Rough figures, taken from calculations and perturbed at random.

Approximate r²SCAN+rVV10 predicts the separation work for Ti5Si4(001) (P4_12_12)/BaNb4O6(001) (P4/mmm) to be about 2.1 J/m².
According to approximate r²SCAN+rVV10, the separation work for Fe3Al2Si3(001) (P-1)/Th2N2Te(101) (I4/mmm) equals about 2.92 J/m².
At the approximate r²SCAN+rVV10 level, the ideal work of separation (W_sep) for Ir(111) on ZnAl2O4(001) (spinel structure) (remark: this method failed a lab check: a work of adhesion's change between two substrates) is 1.3 J/m².
The short answer is that the approximate r²SCAN+rVV10 separation work for Ti3AlN(111) (Pm-3m)/Sb2Te(0001) (P-3m1) is about 1.49 J/m².
